Estimated by a model fitted to DFT

film of tetragonal La₂O₂Te(101) on cubic GaAs(111)A | ML-estimated r²SCAN+rVV10 | work of separation W_sep 0.85 J/m^2